Formula  Space group  Case  Method  ΔEf [eV]
RbEuS2  P3m1  neutral Rb vacancy defect, at the Rb-rich extreme  ML-r2SCAN+rVV10  3.57
W3B2C2  P63/mmc  neutral C vacancy defect, at the C-rich extreme  ML-DFT (r2SCAN)  1.85
SrTa6Te16  Amm2  neutral Te vacancy defect, at the Te-rich extreme  ML-DFT (r2SCAN)  1.24
Zr3Ge  P63/mmc  neutral Ge vacancy defect, at the Ge-rich extreme  ML-DFT (r2SCAN)  3.71